Estimates for ideal, clean interfaces

I-42d CuGaTe2(110) on I-42d CuInSe2(110) by ML-estimated r²SCAN+rVV10 => W_sep 1.01 J/m2
perovskite YScO3(001) on top of orthorhombic SrZrO3(001) by ML-estimated r²SCAN+rVV10 => W_sep 3.26 J/m2
cubic SiC2N4(100) on top of cubic ScPdSb(110) by ML-estimated r²SCAN+rVV10 => W_sep 1.21 J/m2
orthorhombic PdF4(110) on top of orthorhombic AlInN2(110) [wurtzite (10-10)] by ML-estimated r²SCAN+rVV10 => W_sep 2.59 J/m2
TiSi2(010) [Cmcm] on top of cubic Pd3Sn(100) by ML-estimated r²SCAN+rVV10 => W_sep 4.15 J/m2
Ti(0001) deposited on TaN-terminated tungsten carbide-type TaN(10−11) by ML-estimated r²SCAN+rVV10 (remark: this method has passed no lab check, and failed one on pairs that react) => W_sep 4.89 J/m2
rhombohedral RbHoSe2(10-11) on top of trigonal CaMg2As2(10-11) by ML-estimated r²SCAN+rVV10 => W_sep 0.58 J/m2
hexagonal PdTe(10-10) on top of hexagonal LaGa2(10-12) by ML-estimated r²SCAN+rVV10 => W_sep 2.12 J/m2